A fitted model's guesses for real and hypothetical materials.

- MgPtPdAl [F-43m]: ML-r²SCAN wavelength (dip in reflectance) 431 nm
- Ca5Ge2Bi [I4/mcm]: ML-r²SCAN+rVV10 wavelength (dip in reflectance) 565 nm